{"compound": "Pb8Sc6OF32", "space_group": "R-3", "method": "ML-r2SCAN", "electron mass (in the ab plane) [m_e]": 9.5}
{"compound": "SrMgO2", "space_group": "P4/nmm", "method": "ML-r2SCAN", "electron mass (in the ab plane) [m_e]": 0.44}
{"compound": "RbK2BiF6", "space_group": "R3", "method": "ML-r2SCAN", "electron mass (in the ab plane) [m_e]": 1.93}
{"compound": "RbSbF6", "space_group": "P4_2/mcm", "method": "ML-r2SCAN", "electron mass (in the ab plane) [m_e]": 0.90}
{"compound": "CuMoO4", "space_group": "I-4", "method": "ML-r2SCAN", "electron mass (in the ab plane) [m_e]": 8.0}
{"compound": "CaRhIO6", "space_group": "P-31c", "method": "ML-r2SCAN", "electron mass (in the ab plane) [m_e]": 3.0}
{"compound": "Bi3ScSe6", "space_group": "R-3", "method": "ML-r²SCAN+rVV10", "electron mass (in the ab plane) [m_e]": 0.56}
{"compound": "Rb2NaMnCl6", "space_group": "I4/m", "method": "ML-r²SCAN+U+rVV10", "electron mass (in the ab plane) [m_e]": 2.66}
{"compound": "CsSmO2", "space_group": "P6_3/mmc", "method": "ML-r2SCAN", "electron mass (in the ab plane) [m_e]": 0.55}
{"compound": "SrNb2O3(VO4)2", "space_group": "R-3m", "method": "ML-r2SCAN", "electron mass (in the ab plane) [m_e]": 0.84}
{"compound": "CuZn2TeO6", "space_group": "R3", "method": "ML-r2SCAN", "electron mass (in the ab plane) [m_e]": 6.2}
{"compound": "Cs2MoF6", "space_group": "I4/mmm", "method": "ML-r²SCAN+U+rVV10", "electron mass (in the ab plane) [m_e]": 15.1}